Task: estimate the ML-DFT-r2SCAN result for the TiFeCuAl (210) surface (F-43m).
Answer: work function Φ 4.08 eV